Machine-learning estimates, not calculations

Compound	Functional	Remark	Work of interfacial separation [J m⁻²]
tetragonal titanium trialuminide (101) with a fcc gold (111) overlayer	surrogate r²SCAN+rVV10	-	3.28
rhombohedral indium borate (10$\bar{1}$1) with an orthorhombic ScAlN$_2$ (110) [wurtzite (10-10)] overlayer	surrogate r²SCAN+rVV10	-	2.05
tetragonal Sr$_3$Ti$_2$O$_7$ (001) with a cubic Co$_2$MnSi (110) overlayer	surrogate r²SCAN+rVV10	this method failed a lab check: work of separation	0.88
Pbam Ru5Si3(110) on Cmcm Pd3S(110)	surrogate r²SCAN+rVV10	-	3.57
Fm-3m Au(100) on Fm-3m PbF2(111)	surrogate r²SCAN+rVV10	this method failed a lab check: work of separation	0.54
cubic scandium antimonide (100) with a cubic ScPt$_3$ (111) overlayer	surrogate r²SCAN+rVV10	-	2.44
Pm-3m BaZrO3(100) on I4/mmm Ba2ZrO4(001)	surrogate r²SCAN+rVV10	-	2.73
rhombohedral thallium bismuth telluride (0001) with a fluorite-type mercuric fluoride (111) overlayer	surrogate r²SCAN+rVV10	-	0.62
hcp osmium (10$\bar{1}$0) with a CrB-type tantalum monoboride (001) overlayer	surrogate r²SCAN+rVV10	-	6.77
trigonal tellurium (10$\bar{1}$0) with a tetragonal gold(I) iodide (001) overlayer	surrogate r²SCAN+rVV10	-	0.21
orthorhombic thorium diselenide (001) with a cubic tin telluride (100) overlayer	surrogate r²SCAN+rVV10	-	0.65
orthorhombic OsAs$_2$ (010) with a monoclinic cobalt monogermanide (001) overlayer	surrogate r²SCAN+rVV10	this method failed a lab check: work of separation	2.72